Machine-learning estimates, not calculations

P213 CoSi(110) on P42/mnm MnO2(110) by ML-predicted r2SCAN+rVV10 (remark: this method failed a lab check: work of separation) → work of separation 2.06 J/m²
Rb₂Se₃(110)/barium fluoride (111) interface by ML-predicted r2SCAN+rVV10 → work of separation 0.27 J/m²
nickel(001) coating on barium fluoride (110) by ML-predicted r2SCAN+rVV10 (remark: this method failed a lab check: a work of adhesion's change between two substrates) → work of separation 0.59 J/m²
samarium(0001)/Si₃Ge(112) [diamond structure (110)] interface by ML-predicted r2SCAN+rVV10 (remark: this method failed a lab check: work of separation) → work of separation 2.98 J/m²